Surrogate-model predictions

anatase TiO2 [I41/amd], Ca on Ti's site next to a vacancy of Ti
functional: surrogate HSE06
remark: shallow levels aren't counted
distance of the -2/-6 level below the conduction band: 1.56 eV

alpha-quartz SiO2 [P3221], Y_Si-F_i complex
functional: estimated HSE06
remark: shallow levels aren't counted
transition level below conduction band (+2/+1): 7.71 eV

wurtzite ZnO [P63mc], Ba on Zn's site next to a vacancy of Zn
functional: ML-estimated HSE06
remark: shallow levels aren't counted
transition level below conduction band (-1/-2): 1.22 eV

zinc-blende ZnS, nearest-neighbor pair of a Zn interstitial and an extra, interstitial Cr atom
functional: ML-HSE06
remark: shallow levels aren't counted
charge transition level (+1/0) below the conduction band minimum: 0.9 eV

tetragonal SrTiO3, Se on O's site next to Sn on Sr's site
functional: estimated HSE06
remark: shallow levels aren't counted
transition level below conduction band (+8/+6): 2.89 eV

rutile GeO2, complex of Ga at a Ge site and substitutional Ti on the Ge sublattice
functional: ML-predicted HSE06
remark: shallow levels aren't counted
transition level below conduction band (0/-1): 3.47 eV

Hf0.5Zr0.5O2 in hafnia's polar orthorhombic form, with Hf and Zr in alternate (001) planes, first-neighbour pair formed by Y substituting for Hf and substitutional Be on the Hf site
functional: estimated HSE06
remark: shallow levels aren't counted
ε(-1/-3) measured down from the conduction band edge: 3.78 eV

cubic diamond (C), substitutional Bi on the C sublattice next to O on the C site
functional: surrogate HSE06
remark: shallow levels aren't counted
-1/-2 transition level relative to the CBM (downward): 0.29 eV

HfO<sub>2</sub> [Pca2<sub>1</sub>, #29], interstitial vanadium atom next to an interstitial vanadium atom
functional: ML-predicted HSE06
remark: shallow levels aren't counted
E<sub>CBM</sub> - E(−/0): 1.31 eV

hexagonal La2O3 [P-3m1], F_O substitution next to a Zn_La substitution
functional: surrogate HSE06
remark: shallow levels aren't counted
E_C − ε(+1/0): 4.55 eV

α-Al2O3, Ca-on-Al substitution in the first coordination shell of Sr occupying one Al site
functional: estimated HSE06
remark: shallow levels aren't counted
E_C − ε(0/-1): 6.72 eV

cubic BN, Zn on B's site next to interstitial Ni
functional: ML-estimated HSE06
remark: shallow levels aren't counted
energy of the +1/0 transition below the conduction band bottom: 3.96 eV